Q: What does an ML model of a dielectric-dependent hybrid + spin-orbit coupling give for the β-(Al₀.₇₅In₀.₂₅)₂O₃/β-(Al₀.₇₅Ga₀.₂₅)₂O₃ interface, (2̄01) orientation, at the in-plane lattice constant of β-AlIn₀.₂₅Ga₀.₇₅O₃ (remark: this method failed a lab check)?
A: The hole barrier from the first layer into the second is 0.4 eV.

Q: What does an ML model of a dielectric-dependent hybrid + spin-orbit coupling give for the β-(Al₀.₇₅In₀.₂₅)₂O₃/β-Al₀.₇₅In₀.₂₅GaO₃ interface, (001) orientation, at the in-plane lattice constant of β-Al₀.₂₅Ga₁.₇₅O₃ (remark: this method failed a lab check)?
A: The hole barrier from the first layer into the second is -0.2 eV.

Task: estimate the ML model of a dielectric-dependent hybrid + spin-orbit coupling result for BaSn0.25Ti0.75O3/Ba0.5Sr0.5HfO3 on KSbO3(001) (remark: this method failed a lab check).
Answer: hole barrier from the first layer into the second 0.4 eV

Task: estimate the ML model of a dielectric-dependent hybrid + spin-orbit coupling result for the β-(Al₀.₃₇₅Ga₀.₆₂₅)₂O₃/β-(Al₀.₇₅Ga₀.₂₅)₂O₃ interface, (010) orientation, at the in-plane lattice constant of β-Al₁.₅In₀.₂₅Ga₀.₂₅O₃ (remark: this method failed a lab check).
Answer: hole barrier from the first layer into the second 0.2 eV

Q: What does an ML model of a dielectric-dependent hybrid + spin-orbit coupling give for the La₀.₅Bi₀.₅ScO₃/BaTiO₃ interface, (001) orientation, at the in-plane lattice constant of KTaO₃ (remark: this method failed a lab check)?
A: The hole barrier from the first layer into the second is 0.7 eV.

Q: What does an ML model of a dielectric-dependent hybrid + spin-orbit coupling give for the Ca₀.₅Pb₀.₅Zr₀.₂₅Hf₀.₇₅O₃/SrZrO₃ interface, (001) orientation, at the in-plane lattice constant of BiScO₃ (remark: this method failed a lab check)?
A: The hole barrier from the first layer into the second is 1.5 eV.

Q: What does an ML model of a dielectric-dependent hybrid + spin-orbit coupling give for β-Al0.5In0.25Ga1.25O3/β-Al0.5Ga1.5O3 on β-Al1.25In0.5Ga0.25O3(−201) (remark: this method failed a lab check)?
A: The hole barrier from the first layer into the second is 0.1 eV.

Q: What does an ML model of a dielectric-dependent hybrid + spin-orbit coupling give for the PbTiO₃/PbHfO₃ interface, (001) orientation, at the in-plane lattice constant of K₀.₅Na₀.₅TaO₃ (remark: this method failed a lab check)?
A: The hole barrier from the first layer into the second is 0.3 eV.

Q: What does an ML model of a dielectric-dependent hybrid + spin-orbit coupling give for the KTa₀.₇₅Sb₀.₂₅O₃/KNbO₃ interface, (001) orientation, at the in-plane lattice constant of SrTiO₃ (remark: this method failed a lab check)?
A: The hole barrier from the first layer into the second is -0.4 eV.

Task: estimate the ML model of a dielectric-dependent hybrid + spin-orbit coupling result for CaTiO3/LaScO3 on K0.5Na0.5TaO3(001) (remark: this method failed a lab check).
Answer: hole barrier from the first layer into the second 0.0 eV

Q: What does an ML model of a dielectric-dependent hybrid + spin-orbit coupling give for the SrSnO₃/K₀.₅Ag₀.₅Ta₀.₂₅Sb₀.₇₅O₃ interface, (001) orientation, at the in-plane lattice constant of NaSbO₃ (remark: this method failed a lab check)?
A: The hole barrier from the first layer into the second is -0.8 eV.

Q: What does an ML model of a dielectric-dependent hybrid + spin-orbit coupling give for the Ba₀.₅Sr₀.₅Zr₀.₂₅Ti₀.₇₅O₃/LaAl₀.₂₅Sc₀.₇₅O₃ interface, (001) orientation, at the in-plane lattice constant of KNbO₃ (remark: this method failed a lab check)?
A: The hole barrier from the first layer into the second is 0.1 eV.

Q: What does an ML model of a dielectric-dependent hybrid + spin-orbit coupling give for PbSnO3/PbTi0.5Ge0.5O3 on K0.5Ag0.5TaO3(001) (remark: this method failed a lab check)?
A: The hole barrier from the first layer into the second is -0.5 eV.

Task: estimate the ML model of a dielectric-dependent hybrid + spin-orbit coupling result for K0.5Ag0.5Ta0.5Nb0.5O3/KNbO3 on KTaO3(001) (remark: this method failed a lab check).
Answer: hole barrier from the first layer into the second 0.2 eV

Q: What does an ML model of a dielectric-dependent hybrid + spin-orbit coupling give for the KNbO₃/Ba₀.₅Ca₀.₅TiO₃ interface, (001) orientation, at the in-plane lattice constant of NaNbO₃ (remark: this method failed a lab check)?
A: The hole barrier from the first layer into the second is -0.3 eV.

Q: What does an ML model of a dielectric-dependent hybrid + spin-orbit coupling give for NaTaO3/K0.5Na0.5Ta0.75Nb0.25O3 on PbSnO3(001) (remark: this method failed a lab check)?
A: The hole barrier from the first layer into the second is -0.1 eV.